Properties predicted by machine learning for real and hypothetical materials (not simulated directly):

[ML-r2SCAN with HSE06 band edges] In3PO4 in P6_3, Bi replacing In, in the growth that favours it most (remark: further charges may be stable): defect formation enthalpy with the Fermi energy at midgap = 0.99 eV
[ML-r²SCAN] Zr in P63/mmc, dilute Mo solute: enthalpy of dissolution of the solute from its elemental form = 1.24 eV